Formula, Space group, Case, Theory, Remark, Result
beta-calcium metal, -, dilute Sn solute, ML-r2SCAN, -, enthalpy of dissolution of the solute from its elemental form -1.38 eV
R-3m MoB2(10-14) deposited on I4/mmm BaO2(001), -, -, ML-r2SCAN+rVV10 with HSE06 band edges, this method failed a lab check, barrier height ΦBn 2.89 eV
GeIr12O3, Pmmm, -, ML-r2SCAN, -, plasma frequency ωp 4.20 eV
aluminum(III) oxide, Pbcn, Co replacing Al (CoAl), "an ML model of the study of a defect (r2SCAN, against HSE06's band edges)", further charges may be stable, "energy of formation of the defect with the Fermi energy at the gap centre, in the growth limit that favours it 0.79 eV"
MoZr/SiO2, -, -, ML-r2SCAN, a learned potential made the glass; this method failed a lab check, WF_eff 3.69 eV
Y3FeO6, Cmc21, (001) surface, ML-r2SCAN, -, E_vac − E_VBM 4.94 eV
AgAl8Bi3Pd2Rh6, P-62m, -, ML-r2SCAN, -, plasma frequency ωp 3.87 eV
CuKS3Zr, C2/m, evaluated at temperature T = 300 K, ML-r2SCAN, -, lattice contribution to thermal conductivity in the isotopically pure limit 1.91 W/(m·K)
CaDy2O4, Cmcm, "V_Ca migration, ion charge: 2, path: the easiest", ML-r2SCAN on a learned potential's paths, -, activation energy for migration 1.14 eV
beryllium diphosphide, C2/c, -, ML-r2SCAN, -, effective hole mass 0.42 m_0
Au2SnTe2, R-3m, -, ML-r2SCAN+rVV10, -, B0 63 GPa
columbium carbide, P6_3/mmc, (0001)-oriented surface, ML-r2SCAN, -, work function Φ 4.49 eV